Output of a DFT surrogate (not simulated directly):

Task: estimate the ML-r2SCAN+rVV10 result for glassy B0.52C0.48 (2.782 g/cc) (remark: a learned potential made the glass).
Answer: formation energy 0.40 eV/atom

Q: What does ML-r2SCAN+rVV10 give for P42/mnm NiF2(100) on Pnma SrTa2O6(101) (remark: this method failed a lab check)?
A: The work of separation is 0.88 J/m².

Q: What does an ML model of a learned potential give for amorphous S20Ge9As7Se64?
A: The density is 3.65 g/cm³.

Q: What does ML-r2SCAN give for the Mo3Ru/a-ZrO2 interface (remark: a learned potential made the glass)?
A: The unrelaxed work of separation is 2.91 J/m².

Task: estimate the ML-r2SCAN result for FeSiHgAs4P2 [P21/c].
Answer: predicted band gap 0.79 eV

Task: estimate the ML-r2SCAN+rVV10 result for LaInS2 [R3m].
Answer: mean electron mass 0.90 electron masses

Q: What does ML-HSE06 + spin-orbit coupling give for an AlAs/GaAs1−xPx (x = 0.375) heterostructure, pseudomorphic on GaAs(110) (remark: this method failed a lab check)?
A: The hole barrier from the first layer into the second is -0.46 eV.

Q: What does ML-r2SCAN give for the (110) face of calcium magnesium molybdenum nitride Ca2MgMoN4 [Pmn21] (from the bulk band edges)?
A: The ionization potential is 3.27 eV.

Task: estimate the ML-r2SCAN+rVV10 result for Au2CHgO4 [P1].
Answer: hole mass 1.05 m_e

Q: What does ML-r2SCAN give for melt-quenched amorphous Fe0.55B0.32Zr0.08Co0.05 (remark: a learned potential made the glass)?
A: The formation energy is -0.08 eV/atom.

Task: estimate the ML model of a dielectric-dependent hybrid + spin-orbit coupling result for β-AlGaO3/β-Al0.75Ga1.25O3 on β-Al0.25In0.5Ga1.25O3(001) (remark: this method failed a lab check).
Answer: electron barrier from the first layer into the second -0.26 eV

Q: What does ML-r2SCAN+rVV10 give for the TiC(100)/ZrS3 monolayer contact?
A: The unrelaxed work of separation is 0.43 J/m².

Task: estimate the ML-r2SCAN+rVV10 result for the (001) surface of RaGdCuSe3 [Cmcm].
Answer: surface energy 0.67 J/m²

Q: What does ML-HSE06 give for Nd3Sc2Fe2BS12 [I41/acd] (remark: 4f levels left out)?
A: The predicted band gap is 1.98 eV.

Q: What does ML-r2SCAN+U give for the zirconium titanium vanadium oxide ZrTiV2O6 [R3]?
A: The bulk modulus is 185 GPa.

Q: What does ML-r2SCANh give for the barium thorium selenide Ba2ThSe4 [Pbam]?
A: The predicted band gap is 2.96 eV.

Q: What does ML-r2SCAN give for Y2Nb3O9H3 [P-62m]?
A: The electronic permittivity by r2SCAN is 5.45.

Task: estimate the ML-r2SCAN+rVV10 result for the interface between Pt(111) and LaGaO3(010) (remark: this method failed a lab check).
Answer: work of separation 1.93 J/m²

Q: What does ML-r2SCAN+rVV10 give for glassy Sn0.72Ge0.16W0.12Ox (remark: a learned potential made the glass)?
A: The density is 6.20 g/cm³.

Task: estimate the ML-r2SCAN+rVV10 with HSE06 band edges result for the interface between Cu(001) and Si2N2O(110).
Answer: electron barrier 4.16 eV

Task: estimate the ML-r2SCAN result for the gadolinium lutetium oxide Gd3LuO6 [P63mc].
Answer: mean linear thermal expansion at 300 K 6.9 ppm/K

Q: What does ML-r2SCAN+rVV10 give for C6H8N2S4 [P21/c]?
A: The shear modulus is 6.2 GPa.

Q: What does ML-r2SCAN give for LiCs intermetallic [P212121]?
A: The hole mass is 2.43 m_e.

Task: estimate the ML-HSE06 + spin-orbit coupling result for an AlP1−xSbx (x = 0.625)/AlxGa1−xAs (x = 0.0625) heterostructure, pseudomorphic on InP(110) (remark: this method failed a lab check).
Answer: electron barrier from the first layer into the second -0.59 eV

Q: What does ML-r2SCAN give for Y7TcSi8O28 [P1] (remark: without LO-TO splitting)?
A: The top optical phonon is 1076 cm⁻¹.

Q: What does ML-r2SCAN+rVV10 give for AlBiSi2 [P1]?
A: The plasma frequency is 1.50 eV.

Q: What does ML-r2SCAN with HSE06 band edges give for Al at the Mg position in Mg4O9P2 [P-3c1] (remark: further charges may be stable)?
A: The transition level above valence band (+1/0) is 6.51 eV.

Task: estimate the ML-r2SCAN with HSE06 band edges result for PtCoO2 on O-terminated diamond(001) (remark: this method failed a lab check).
Answer: electron barrier 3.08 eV

Task: estimate the ML-HSE06 result for the (001) face of monoclinic erbium oxyhydroxide (from the bulk band edges) (remark: 4f levels left out).
Answer: ionization potential 5.44 eV

Q: What does ML-r2SCAN+rVV10 give for HI2Nd [R3m]?
A: The mean electron mass is 0.86 electron masses.

Q: What does ML-r2SCAN give for a neutral vacant N site in tantalum tungsten nitride TaWN [P4/nmm] (N-rich)?
A: The defect formation energy is 2.94 eV.

Task: estimate the ML-r2SCAN result for Nb as a dilute alloying solute in body-centered tetragonal indium.
Answer: heat of solution from its element 1.20 eV